trigonal BaSrCa2Mg4Sn4 in P-3m1; ML-r²SCAN; avg. Im ε_inter for λ from 800 to 2500 nm: 4
orthorhombic Mn7Ge3N2 in Cmmm; ML-r²SCAN; avg. Im ε_inter for λ from 800 to 2500 nm: 36
tetragonal RuPd6Cu in P4/mmm; ML-r²SCAN; avg. Im ε_inter for λ from 800 to 2500 nm: 75
tetragonal Zn2InRhO6 in P4/nmm; ML-r²SCAN; avg. Im ε_inter for λ from 800 to 2500 nm: 6
hexagonal CaPt2Sn3 in P6/mmm; ML-r²SCAN; avg. Im ε_inter for λ from 800 to 2500 nm: 33
hexagonal Zn3In3Pd5Pt in P-62m; ML-r²SCAN; avg. Im ε_inter for λ from 800 to 2500 nm: 32
tetragonal Ca2Ag3CuGe4 in P-4m2; ML-r²SCAN; avg. Im ε_inter for λ from 800 to 2500 nm: 31
orthorhombic TiIr6Ga5 in Cmmm; ML-r²SCAN; avg. Im ε_inter for λ from 800 to 2500 nm: 24
monoclinic SnSb3Te2 in Pc; ML-r²SCAN; avg. Im ε_inter for λ from 800 to 2500 nm: 63
tetragonal Sr2Ta4Bi3Sb in P-4m2; ML-r2SCAN+rVV10; avg. Im ε_inter for λ from 800 to 2500 nm: 17
orthorhombic Al6Zn9Ag25 in Pna2_1; ML-r²SCAN; avg. Im ε_inter for λ from 800 to 2500 nm: 53
tetragonal Sr2RhPd3Pt4 in P-4m2; ML-r2SCAN+rVV10; avg. Im ε_inter for λ from 800 to 2500 nm: 47